Y2CaO4 (Pnma) / ML-DFT-r2SCAN / net magnetic moment: 0.00 μB per atom
Y12Bi6Sb4Pt3Se4 (C2/m) / ML-r²SCAN+rVV10 / net magnetic moment: 0.00 μB per atom
K4SrPu3S12 (Im-3m) / ML-r²SCAN+U / net magnetic moment: 0.45 μB per atom
NaBeAl2N3 (C2/m, No. 12) / ML-DFT-r2SCAN / net magnetic moment: 0.00 μB per atom